Estimated by a model fitted to DFT

{"formula": "α-Al2O3", "case": "La on the Al sublattice and Fe at a site normally held by Al on neighbouring sites", "xc": "ML-estimated HSE06", "binding energy (Fermi level at the conduction band's bottom) [eV]": 0.44}
{"formula": "HfO2", "sg": "Pca21", "case": "nearest-neighbour configuration of a single Si atom replacing Hf and one Mn atom in place of a host Hf atom", "xc": "ML-HSE06", "remark": "shallow levels aren't counted", "transition level above valence band (+4/+3) [eV]": 0.29}
{"formula": "4H-SiC", "case": "Sc_Si substitution beside an Al_C substitution", "xc": "estimated HSE06", "binding energy at E_F = the valence band's top [eV]": 1.9}
{"formula": "m-ZrO2", "case": "F_O substitutional defect immediately neighbouring the Cu interstitial", "xc": "ML-HSE06", "remark": "shallow levels aren't counted", "0/-1 level relative to the VBM [eV]": 5.16}
{"formula": "beta-Si3N4", "case": "Ba_Si-Na_i pair", "xc": "estimated HSE06", "binding energy of the +1 complex [eV]": 0.86}